Task: estimate the ML-r2SCAN and HSE06 result for CsScP$_{2}$S$_{7}$ (C2).
Answer: static permittivity 8.0

Task: estimate the ML-DFT (r2SCAN) result for Gd$_{2}$GaAsO$_{7}$ (Imma).
Answer: static permittivity 21.2

Q: What does ML-r2SCAN and r2SCAN+rVV10 give for LaGaSe2 (Cm)?
A: The static permittivity is 22.2.

Q: What does ML-DFT (r2SCAN) give for CNSOF$_{5}$ (Pnma)?
A: The static permittivity is 3.62.

Task: estimate the ML-DFT (r2SCAN) result for magnesium diselenite (MgSe$_{2}$O$_{5}$) (P$\bar{1}$).
Answer: static permittivity 7.8

Q: What does ML-r2SCAN and HSE06 give for Ca$_{3}$Mn$_{2}$Si$_{3}$O$_{12}$ (I4$_{1}$/a)?
A: The static permittivity is 10.8.

Q: What does ML-DFT (r2SCAN) give for Sm$_{2}$OSeF$_{2}$ (P6$_{3}$/m)?
A: The static permittivity is 13.5.

Q: What does ML-r2SCAN and PBEsol give for LiGdO2 (R-3m)?
A: The static permittivity is 23.8.